Rough figures, taken from calculations and perturbed at random.

This section concerns a-ZrO₂ with a crystalline Zr₃MoN₄ overlayer, with 7 O/nm² at the interface (remark: a learned potential made the glass), whose unrelaxed work of separation in approximate DFT (r2SCAN) is about 4.95 J/m².
In this work, the electron barrier from the lower sheet into the upper for the WSeS/HfSe₂ vdW heterojunction at the approximate r²SCAN+rVV10 with HSE06 band edges level is about 0.65 eV.
With approximate hybrid DFT (HSE06), the migration barrier (within the (0 0 1) plane) for Au migration by the interstitial mechanism in SnO (P4/nmm, tetragonal, charge +1) is 0.10 eV.
For the (Nᵢ–Si_{C}) defect complex in 4H-SiC (remark: Si_C–N_i(0) is lower with its parts further apart; Si_C–N_i can rearrange into a lower defect; N_i can rearrange into a lower defect), the binding energy (positive if they attract) (between neutral defects) at the approximate hybrid DFT (HSE06) level of theory is about 0.27 eV.
